Rough figures, taken from calculations and perturbed at random.

For reference, the approximate r²SCAN highest transition state energy for dopant hopping for aluminum-vacancy-assisted migration of aluminum-site yttrium in wurtzite aluminium nitride (q=-3) is 0.66 eV.
Approximate HSE highest transition state energy for dopant hopping for oxygen-vacancy-assisted migration of oxygen-site nitrogen in bixbyite yttrium sesquioxide (q=+1): 1.63 eV.
For silicon-vacancy-assisted migration of silicon-site gallium in diamond-cubic elemental silicon (q=-1, unpaired electrons: 2), the highest transition state energy for dopant hopping at the approximate r²SCAN level of theory is about 0.03 eV.
Within the approximate HSE approximation, the highest transition state energy for dopant hopping for Al migration by the vacancy mechanism in C (Fd-3m, diamond-cubic, on C's site, paired with a vacancy of C, charge -2, unpaired electrons: 1) (remark: The r2SCAN search in the smaller supercell gave a path whose top lies 0.2 eV above this path's highest saddle in that same cell) takes the value 7.52 eV.
The approximate r²SCAN functional places the highest transition state energy for dopant hopping for yttrium-vacancy-assisted migration of yttrium-site tin in rhombohedral yttrium oxide fluoride (q=-2) at about 2.52 eV.
For F migration by the vacancy mechanism in GeO2 (P3121, α-quartz, on O's site, paired with a vacancy of O, charge +1), we find the approximate HSE highest transition state energy for dopant hopping to be 2.39 eV.
Evaluating the highest transition state energy for dopant hopping for zinc-vacancy-assisted migration of zinc-site copper in zinc-blende ZnSe (q=-3) (remark: The guest and the vacancy have formal charges of one sign, so they may repel, and be kept together only by the definition) with approximate HSE gives about 0.84 eV.
Approximate HSE puts the highest transition state energy for dopant hopping for indium-vacancy-assisted migration of indium-site magnesium in zinc-blende indium monophosphide (q=-4) (remark: The guest and the vacancy have formal charges of one sign, so they may repel, and be kept together only by the definition; In r2SCAN a form with the empty site further from the guest, or the host further rearranged, lies up to 0.2 eV below the lowest compact form) at 0.71 eV.
The approximate r²SCAN value of the highest transition state energy for dopant hopping for phosphorus-vacancy-assisted migration of phosphorus-site arsenic in zinc-blende gallium monophosphide (q=+1) is 3.0 eV.
Note on indium-vacancy-assisted migration of indium-site yttrium in bixbyite diindium trioxide (q=-3): highest transition state energy for dopant hopping with approximate HSE is 1.79 eV.
Next is Zn migration by the vacancy mechanism in W (Im-3m, bcc, on W's site, paired with a vacancy of W), where approximate r²SCAN puts the highest transition state energy for dopant hopping at 0.7 eV.
Evaluating the highest transition state energy for dopant hopping for titanium-vacancy-assisted migration of titanium-site chromium in rock-salt titanium(IV) carbide (remark: The search reached its limit of time before it had tried every likely hop, so a lower path is likelier than usual; The C atoms round a vacancy of Ti can bond to each other in many ways, of which a search meets only some) with approximate r²SCAN gives 7.2 eV.
